Source of all values: a machine-learned model estimating the named method's output, not calculations or measurements. Some random noise has been added.

For CeO2 containing Re substituting for Ce and interstitial Mo as nearest neighbours, the surrogate HSE06 pairing energy (isolated neutral defects minus neutral pair, positive if bound) is 3.0 eV.
The short answer is that the surrogate HSE06 pair binding energy (neutral charge states, negative if unbound) for interstitial B immediately neighbouring a single Sb atom replacing O in quartz-type GeO2 is about 3.13 eV.
For a vacancy left by a missing S atom as a nearest neighbour of an added Au atom on top of the layer in monolayer MoS2, the pair binding energy (energy of the isolated neutral defects minus that of the neutral pair) at the surrogate HSE06 level of theory is 2.9 eV.
The surrogate HSE06 value of the association energy (energy released on pairing, with all species neutral) for an extra Al atom between lattice sites with the La_Zn substitutional defect as its nearest neighbour in crystalline InGaZnO4, with Ga and Zn ordered in rows is about -0.83 eV.
We consider the 1NN complex of an empty N lattice site with the Ge-on-Si substitution in orthorhombic Si2N2O, for which the surrogate HSE06 neutral complex binding energy is about 2.3 eV.
Within the surrogate HSE06 approximation, the pair stabilization energy (energy saved by combining two neutral defects into a neutral complex) for the nearest-neighbour configuration of an interstitial Al atom and a single H interstitial in quartz-type GeO2 takes the value 1.8 eV.
Next is zinc-blende InP with N at a site normally held by P sitting right next to S at a site normally held by P, where surrogate HSE06 puts the neutral-pair binding energy at 0.9 eV.
For reference, the surrogate HSE06 association energy (energy released on pairing, with all species neutral) for wurtzite ZnO with S at a site normally held by O sitting right next to an extra Na atom between lattice sites is -0.02 eV.
Note that the surrogate HSE06 binding energy (energy released when two neutral defects form a neutral pair) for interstitial Au as a nearest neighbour of an extra Mo atom between lattice sites in Y2O3 is 3.4 eV.
The table lists the surrogate HSE06 binding energy (separated minus paired, all defects neutral) for Si substituting for Se immediately neighbouring an extra O atom between lattice sites in WSe2 (P63/mmc) as 1.8 eV.
[surrogate HSE06] The pair binding energy (neutral charge states, negative if unbound) for interstitial N paired with the Ta-on-In substitution at nearest-neighbour distance in InP (F-43m) is about 3.2 eV.
System: the Te_As substitutional defect and an interstitial H atom in adjacent positions in the BAs (F-43m) lattice; functional: surrogate HSE06; defect binding energy (pair and separate parts all uncharged, positive means bound): about 0.3 eV.
Modelling the Sn vacancy with substitutional Ru on the Sn site as its nearest neighbour in rutile SnO2 with surrogate HSE06, one finds that the complex binding energy (sum of the two neutral formation energies minus that of the neutral pair) is 2.47 eV.
The surrogate HSE06 number for the defect-defect binding energy of the nearest-neighbour configuration of the O monovacancy and vanadium substituting for Be in BeO (P63mc) (remark: all defects neutral) is 0.37 eV.
In the surrogate HSE06 description of crystalline InGaZnO4, with Ga and Zn ordered in rows with Hf occupying one In site sitting right next to Cd on the Zn sublattice, the neutral-pair binding energy is about 0.9 eV.
Checked the surrogate HSE06 binding energy (separated minus paired, all defects neutral) for a defect pair in bulk 2H-WSe2 with the O_Se substitutional defect next to the F_Se substitutional defect and got 0.9 eV.
Method: surrogate HSE06; property: neutral complex binding energy; structure: a pair of adjacent defects in fluorite CeO2 comprising Bi occupying one Ce site and Nb occupying one Ce site; value: 0.7 eV.
This section concerns one Nb atom adsorbed on the sheet taken up by the W monovacancy in monolayer WSe2, whose pair binding energy (neutral charge states, negative if unbound) in surrogate HSE06 is 6.51 eV.
